formula, method, remark, EWF [eV]
Ga3Ir/a-HfO2, ML-r²SCAN, a learned potential made the glass; this method failed a lab check, 3.78
Be3Rh/a-HfSiO4, ML-r²SCAN, a learned potential made the glass; this method failed a lab check, 3.99
W3La/a-ZrO2, ML-r²SCAN, a learned potential made the glass; this method failed a lab check, 3.57
"crystalline MoPbN2/a-HfO2, interfacial oxygen 7 nm⁻²", ML-r²SCAN, a learned potential made the glass; this method failed a lab check, 5.08